Estimated by a model fitted to DFT

{"compound": "fluorite-type CoSi2", "system": "Ag_Si + V_Si complex", "method": "ML-r2SCAN", "activation energy for migration [eV]": 1.78}
{"compound": "tetragonal ZrO2", "system": "S on the O site paired with a O vacancy with charge +2", "method": "ML-predicted HSE06", "migration enthalpy [eV]": 1.58}